1. Na2 Pd2 S1 Sr5 (P-6m2): ML-r²SCAN+rVV10 reflectance at the dip 24.1 %